Estimated by a model fitted to DFT

monoclinic hafnium oxide, Re-S pair (Re<sub>Hf</sub>–S<sub>O</sub>)
functional: ML-estimated HSE06 hybrid DFT
association energy (positive means attraction) for E<sub>F</sub> at the CBM: 1.19 eV

gallium nitride, B-Cl pair (B<sub>Ga</sub>–Cl<sub>i</sub>)
functional: ML-estimated HSE06 hybrid DFT
association energy (positive means attraction) for E<sub>F</sub> at midgap: 1.25 eV

4H-SiC (P63mc), Fe on C's site next to interstitial O
functional: estimated HSE06 hybrid DFT
association energy (positive means attraction) for (Fe<sub>C</sub>–O<sub>i</sub>)<sup>2+</sup> formed from Fe<sub>C</sub><sup>2+</sup> + O<sub>i</sub><sup>0</sup>: 1.37 eV